the hexagonal C(0001)/cubic VIr3(110) interface was studied in ML-r2SCAN+rVV10 (remark: this method failed a lab check), where its work of separation equals 1.1 J m-2.
Within ML-DFT (r2SCAN), neutral V_{O} in BiCaO2F in P2_1/m, No. 11 (in the oxygen-rich limit) is found to have a defect formation enthalpy ΔHf of 3.9 eV.
Within ML-DFT (r2SCAN), Fe4ZnO7 in Pmn2_1, No. 31 is found to have a hole effective mass of 4 m₀.
a (011)-oriented aragonite-type praseodymium borate surface was studied in ML-DFT (r2SCAN) (remark: 4f levels left out), where its valence band maximum below the vacuum level equals 5.5 eV.
Within ML-r2SCAN+D3, amorphous germanium-silicon-arsenic-selenium (37 at.% Ge, 11 at.% Si, 12 at.% As and 40 at.% Se) (remark: a learned potential made the glass) is found to have a predicted energy gap excluding band tails of 1.4 eV.
Within ML-DFT (r2SCAN), orthorhombic gadolinium orthoferrite (at a temperature of 300 K) is found to have an isotopically pure lattice thermal conductivity of 6 W m-1 K-1.
Within ML-r2SCAN+rVV10, amorphous silicon-antimony-tellurium (21 at.% Si, 28 at.% Sb and 51 at.% Te) (remark: a learned potential made the glass) is found to have a mass density of 5.1 g/cm³.
Sn2SiO4 in P1, No. 1 was studied in ML-r2SCAN, quasi-harmonic to first order, where its r²SCAN orientation-averaged coefficient of linear thermal expansion at 300 K equals 11 ppm/K.
C22H12N2O2S in P-1, No. 2 was studied in ML-r2SCAN+rVV10, where its electron effective mass m* equals 6 m₀.
BeZn3Te4 in I-42m, No. 121 was studied in ML-GW (G0W0@r2SCAN), where its predicted band gap Eg equals 3.1 eV.
Zn3Cr4Co2C3 in C2/c, No. 15 was studied in ML-DFT (r2SCAN), where its predicted band gap Eg equals 0.0 eV.
Within ML-r2SCAN, quasi-harmonic to first order, Nb3RuO10 in P4/nmm, No. 129 is found to have a r²SCAN orientation-averaged coefficient of linear thermal expansion at 300 K of 4 ppm/K.
Within ML-r2SCAN+rVV10 with HSE06 band edges, Al3Sc(111)/ZrO2(101) (tetragonal zirconia structure) is found to have an n-type barrier height of 1.3 eV.
a (0001)-oriented Hg3Y5 surface in P6_3/mcm, No. 193 was studied in ML-r2SCAN+rVV10, where its electron work function equals 3.0 eV.
Co2HfGa in Fm-3m was studied in ML-DFT (r2SCAN), where its predicted band gap Eg equals 0.0 eV.
hexagonal SrAg5(0001) deposited on trigonal MgO2H2(0001) was studied in ML-r2SCAN+rVV10 with HSE06 band edges (remark: this method failed a lab check), where its n-type barrier height equals 2.7 eV.